Estimates, from a fitted model

# ML-estimated E_g [eV]; ML-estimated Debye temperature [K]; ML-estimated hardness [GPa]
Sb2Te2Sn2Se3, 0.60 180 0.78
FeZnPO5, 2.48 500 6.6
Y0.9In0.1I3, 3.13 120 0.9
Co2O3, 1.51 620 16
Nd2MnTiO6, 1.91 460 8
PtN, 0.66 300 9
PtS1.99Te0.01, 0.89 250 2.7
Al2BiO4, 3.25 450 9
K0.97Ag0.03BaB5O9 [P21/c], 3.63 370 5.8
Gd1.2Ti0.8O2.28N0.66, 2.40 460 10
V2O0.6N2.4, 0.53 630 13
TlLa2SbS7, 2.05 220 1.9
K2.9Au0.1Ta2AsSe11 [Cc, monoclinic], 1.50 160 1.3
Nd3GaCoSe0.2S6.8 [P6_3, hexagonal], 1.59 280 4.2
KZnVS4, 1.75 230 1.9
Ge0.72Sn0.28O2, 4.20 650 14
Al0.83Ga0.17As0.559Sb0.441, 1.54 330 4.8
Ho2ZnO4, 4.62 390 7.4
GeP0.9As0.1, 0.99 320 2.5
Zn4Se3O, 2.29 290 2.4
Cd3(AsS4)2 [P-4n2, tetragonal], 2.39 220 1.8
K1.001Sr0.998Ce0.001AsS4, 2.85 220 1.3
Rb2SiBr5.75I0.25, 3.39 130 0.8
Ba3Au6O11F2 [P21], 2.14 240 4.1